Machine-learning estimates, not calculations

Crystal	Theory	Remark	Work of separation [J/m2]
cubic Ir(111)/rhombohedral IrF<sub>3</sub>(0001) junction	surrogate r2SCAN+rVV10	this method failed a lab check: work of separation	2.06
hexagonal NbN(10-10)/tetragonal Mo<sub>2</sub>N(101) junction	surrogate r2SCAN+rVV10	-	3.35
SnSe(111) (Cmcm) with a rhombohedral BaSnF₆(01-12) overlayer	surrogate r2SCAN+rVV10	-	0.31
trigonal La<sub>2</sub>O<sub>3</sub>(01-11)/trigonal MgI<sub>2</sub>(0001) junction	surrogate r2SCAN+rVV10	-	0.33
Fd-3m LaPt2(111) on P63mc GaN(0001)A	surrogate r2SCAN+rVV10	this method failed a lab check: work of separation	3.49
tetragonal Cu<sub>2</sub>S(102)/NaCl-type TmN(100) junction	surrogate r2SCAN+rVV10	-	1.26
MgCu2-type HfMo<sub>2</sub>(110)/hexagonal YB<sub>2</sub>(10-11) junction	surrogate r2SCAN+rVV10	-	3.58
hexagonal close-packed Os(10-10)/hexagonal FeSn(0001) junction	surrogate r2SCAN+rVV10	-	5.06
P-31c Ti3O(10-11) on F-43m ZnTe(110)	surrogate r2SCAN+rVV10	this method failed a lab check: work of separation	2.05
hexagonal Ta<sub>3</sub>AlC<sub>2</sub>(0001)/tetragonal MgF<sub>2</sub>(101) junction	surrogate r2SCAN+rVV10	this method failed a lab check: work of separation	1.11
I4/mmm In(110) on I4/mmm OsAl2(001)	surrogate r2SCAN+rVV10	this method failed a lab check: work of separation	1.59
face-centered cubic Al(111)/trigonal Ti<sub>2</sub>O(10-10) junction	surrogate r2SCAN+rVV10	-	3.92